| crystal | symmetry | functional | result |
|---|---|---|---|
| Rh2PdO4 | P4/ncc | ML-r2SCAN shifted to the HSE06 gap | α at 589 nm (direct transitions only) 0.5 per μm |
| cerium iron boride (CeFe3B2) | P6/mmm, #191 | ML-r2SCAN | K/G 1.89 |